Estimates for ideal, clean interfaces

Calculations on P6222 TaGe2 (10-11) covered by Cmcm ScSi (010) with surrogate r2SCAN+rVV10 yield a work per unit area to separate the interface into two free surfaces of 2.26 J m-2. Calculations on P42/mnm MgH2 (101) covered by I-42d CaGeN2 (101) with surrogate r2SCAN+rVV10 yield a work per unit area to separate the interface into two free surfaces of 1.72 J m-2.